compound & functional & remark & electron barrier [eV] \\
\hline
P63/mmc V2GaC(0001) on P4/mbm KAlF4(001) & ML-r2SCAN+rVV10 with HSE06 band edges & this method failed a lab check & 5.58 \\